These calculated values have been blurred a little, so none is exact

Task: estimate the approximate DFT (r2SCAN) result for interstitial gallium (Ga(i)) diffusion in α-quartz germanium dioxide in P3_121 (charge state +1) (remark: The lowest form's or the saddle's largest moves, in the smaller cell and then in HSE06, add up to over 0.8 Å, so HSE06's value is less sure).
Answer: E_m along [0 0 1] 0.82 eV